Surrogate-model predictions

* Pna21 ZnCl2(100) on 6H SiC(10-10): ML-r2SCAN+rVV10 work of separation W_sep 1.5 J/m2
* film of P2_12_12_1 KAs (001) on P4_2/mnm SnO2 (110): ML-r2SCAN+rVV10 work of separation W_sep 1 J/m2
* film of P4/nmm Bi2OS2 (001) on Pnma CaSnO3 (010): ML-r2SCAN+rVV10 work of separation W_sep 1.3 J/m2
* film of C2/m Ti8Se3 (20-1) on P-6m2 NbN (10-10): ML-r2SCAN+rVV10 work of separation W_sep 4.1 J/m2